Within ML-DFT-r2SCAN, the (116) surface of Zn₃Ni₂Pt₉O₂₂ [I4₁/amd] (from the bulk band edges) is found to have an E_vac − E_VBM of 5.7 eV.
Within ML-r²SCAN+rVV10, amorphous CaO-Al₂O₃-HfO₂ (26 mol% HfO₂ and 18.3 mol% Al₂O₃, balance CaO) (remark: a learned potential made the glass) is found to have a formation energy E_f of -3.4 eV/atom.